Estimates, from a fitted model

For each compound: ML-estimated formation enthalpy per atom [eV/atom]; ML-estimated atomic volume [Å³]; ML-estimated coefficient of thermal conductivity [W/(cm K)]; ML-estimated Debye temperature [K]
Ca₂C: -0.19 22.7 0.058 380
Zn₃WO₆: -1.9 11.23 0.0259 390
Sm3Cr2B2Cl3O9: -3.0 13.94 0.0270 410
Nd₂MgO₄: -3.5 13.24 0.0312 460
PdGe2: -0.34 16.96 0.246 260
orthorhombic Ba₂CaF₆ (Immm): -4.2 17.04 0.0264 330
Mn2Ru: -0.10 13.03 0.176 420
SmFeGe: -0.59 19.36 0.0286 290